These calculated values have been blurred a little, so none is exact

[approximate HSE06] polar orthorhombic hafnium oxide (Pca2₁, no. 29), complex of a F-on-O substitution and a C-on-O substitution: transition level (-1/-3) above E_v = 5.16 eV
[approximate HSE06] low quartz (silica), complex of interstitial Na and a Mg-on-Si substitution (remark: the host may rearrange around Mg_Si–Na_i(-3); Mg_Si–Na_i(-3) may not be converged; at or just beyond a band edge in HSE06): transition level (-1/-3) above E_v = 8.12 eV
[approximate HSE06] alpha-Al2O3 (R-3c), Mg on Al's site next to N on O's site (remark: Mg_Al–N_O(-2) is lower with its parts further apart): double acceptor level (-1/-2) above E_v = 4.15 eV